{"compound": "Li16CuFe8Ti7O32", "space_group": "C2, #5", "method": "ML-DFT-HSE06", "predicted E_gap [eV]": 1.73}
{"compound": "Nb2N3 (11-22) surface", "space_group": "P6_3/mcm, #193", "method": "ML-DFT-r2SCAN", "vacuum work function [eV]": 4.43}
{"compound": "amorphous HfO2–Tc3Ta interface", "method": "ML-DFT-r2SCAN", "remark": "a learned potential made the glass", "work of separation with slabs frozen at the interface geometry [J m⁻²]": 2.79}
{"compound": "Au (111)/Ta2C (01−11)", "method": "ML-r2SCAN+rVV10", "remark": "this method failed a lab check", "interfacial work of separation [J m⁻²]": 3.04}